{"formula": "film of NbIr(101) on Sr2Sn(001)", "xc": "ML-r2SCAN+rVV10", "remark": "this method failed a lab check", "interfacial work of separation [J m-2]": 1.9}
{"formula": "film of TmAu(100) on ScPdSb(110)", "xc": "ML-r2SCAN+rVV10", "remark": "this method failed a lab check", "interfacial work of separation [J m-2]": 2.4}
{"formula": "film of SrNbO3(100) on Rb2PtS2(011), lattice match 2", "xc": "ML-r2SCAN+rVV10", "remark": "this method failed a lab check", "interfacial work of separation [J m-2]": 0.7}
{"formula": "film of NbSi2(10-10) on InP(110), lattice match 2", "xc": "ML-r2SCAN+rVV10", "remark": "this method failed a lab check", "interfacial work of separation [J m-2]": 1.7}
{"formula": "P63/mmc BN(0001) on Fm-3m LiI(100)", "xc": "ML-r2SCAN+rVV10", "remark": "this method failed a lab check", "interfacial work of separation [J m-2]": 0.2}
{"formula": "film of Mg(10-10) on HgCdTe2(100) [zincblende (110)]", "xc": "ML-r2SCAN+rVV10", "remark": "this method failed a lab check", "interfacial work of separation [J m-2]": 1.0}
{"formula": "film of BaS3(001) on KI(100)", "xc": "ML-r2SCAN+rVV10", "remark": "this method failed a lab check", "interfacial work of separation [J m-2]": 0.2}
{"formula": "Ima2 Sr2In2O5(100) on Pm-3m CsPbCl3(100)", "xc": "ML-r2SCAN+rVV10", "remark": "this method failed a lab check", "interfacial work of separation [J m-2]": 1.3}
{"formula": "film of AgScSe2(10-10) on NaCl(100)", "xc": "ML-r2SCAN+rVV10", "remark": "this method failed a lab check", "interfacial work of separation [J m-2]": 0.3}
{"formula": "film of Ti2AlC(0001) on BaAl2Te4(100)", "xc": "ML-r2SCAN+rVV10", "remark": "this method failed a lab check", "interfacial work of separation [J m-2]": 2.1}
{"formula": "film of monoclinic Al2O3(100) on Mo2B(001), lattice match 2", "xc": "ML-r2SCAN+rVV10", "remark": "this method failed a lab check", "interfacial work of separation [J m-2]": 1.6}
{"formula": "film of TaP(101) on hexagonal C(0001)", "xc": "ML-r2SCAN+rVV10", "remark": "this method failed a lab check", "interfacial work of separation [J m-2]": 0.4}